Estimates, from a fitted model

Table. ML-estimated thermal conductivity κ [W/mK].
MnAsO3 is 3.07
LaMg0.15Cu0.85SeO is 2.21
AgNaTe2 is 7.4
Na5Co2F11 is 2.15
K1.2Rb0.8Na3SmO4 is 1.55
Cd0.6Be0.4Te is 2.21
CaMgCO3F2 is 3.02
Y2ZnSe4 is 2.14
GePbSe2 is 0.69
potassium thioarsenate is 1.23
SiSe5 is 1.39
CdSnSb2 is 3.41
AgNdTe2 is 0.89
Sr6Li2Mo2N8O is 2.41
Rb2SnS3 is 0.92
SrBe2As2 [P-3m1] is 9.5